Surrogate-model predictions

Calculations on CoPt(100)/SrCaSi(001) with ML-estimated r²SCAN+rVV10 (remark: this method failed a lab check: work of separation) yield a work per unit area to separate the interface into two free surfaces of 2.96 J m⁻².